# Learned estimates of DFT results for possibly hypothetical materials

[ML-HSE06] rhombohedral silver ferrite (AgFeO2) in R-3m, (01-12) surface, from the bulk band edges: IP = 6.10 eV
[ML-r2SCAN+rVV10] monolayer ZrS3 on Ti(10-11): W_ad (unrelaxed) = 6.77 J/m^2
[ML-r2SCAN] tetragonal Li2Ca30Zn8O39 in P4/mmm, neutral oxygen vacancy, oxygen-rich environment: defect formation energy = 4.73 eV
[ML-r2SCAN+rVV10] melt-quenched amorphous Se0.43As0.26Ga0.18Ge0.13 (remark: a learned potential made the glass): mass density = 4.74 g/cm3
[ML-r2SCAN+rVV10 with HSE06 band edges] P-3m1 MgCl2(0001) on P-4m2 Ga2AsP(112) [zincblende (110)], fit 4: valence band offset E_v(MgCl2) − E_v(Ga2AsP) = -3.64 eV
[ML-r2SCAN+rVV10] orthorhombic Sc4BS3 in Fmm2: shear modulus of elasticity = 77 GPa
[ML-r2SCAN+rVV10] monoclinic In2ZrC3 in P21/m (remark: without LO-TO splitting): ω_max(Γ) = 1495 cm⁻¹
[ML-r2SCAN+rVV10 with HSE06 band edges] TiN(100) contact to ZnPtF6(01-12) (remark: this method failed a lab check): φ_Bn = 1.03 eV
[ML-r2SCAN] amorphous Mg63Zr20Ti17 (remark: a learned potential made the glass): mass density = 3.15 g/cm3
[ML-r2SCAN] hexagonal Y6NiSi2 in P-62m: shear modulus of elasticity = 34.2 GPa
[ML-r2SCAN+rVV10] amorphous As23Ge28Se45S4 (remark: a learned potential made the glass): mass density = 4.40 g/cm3
[ML-r2SCAN] hexagonal germanium (Ge) in P63/mmc, dilute C solute: heat of solution ΔH_sol from the pure element = 3.06 eV
[ML-HSE06] hexagonal Ba3SiO in P63/m: estimated band gap E_g = 0.43 eV
[ML-r2SCAN and HSE06] tetragonal Sr5Gd8Zn4O21 in I4/m: static ε_r = 20.2
[ML-r2SCAN] tetragonal K2Zn6O7 in P42/mnm: hole mass = 2.19 m_e
[ML-r2SCAN] triclinic Y4O7 in P-1, (110) surface: IP = 5.20 eV
[ML-r2SCAN+rVV10 with HSE06 band edges] Au(111) contact to 1L WSSe (Se side down) (remark: this method failed a lab check): φ_Bn = 1.15 eV
[an ML model of a dielectric-dependent hybrid+SOC] LaScO3/KTaO3 heterojunction on SrHf0.25Ti0.75O3(001) (remark: this method failed a lab check): conduction band offset E_c(KTaO3) − E_c(LaScO3) = -2.61 eV
[ML-r2SCAN] MnFe14Si in P4/mmm: intraband plasma frequency = 4.01 eV
[ML-r2SCAN+U] monoclinic W2O2(PO4)(P2O7) in P21/c: effective mass of electrons = 4.9 m_e
[ML-r2SCAN] tetragonal TiBSb in P4/nmm: bulk modulus B_0 = 58 GPa
[ML-r2SCAN+rVV10 with HSE06 band edges] WO3(−101) covered by Ir(111): φ_Bn = 0.08 eV
[ML-HSE06+SOC] AlAs0.5625P0.4375/Ge on GaAs(001) (remark: this method failed a lab check): conduction band offset E_c(Ge) − E_c(AlAs0.5625P0.4375) = 0.21 eV
[ML-r2SCAN+rVV10] NbO(110) covered by Al(111) (remark: this method failed a lab check): interfacial work of separation = 2.69 J/m^2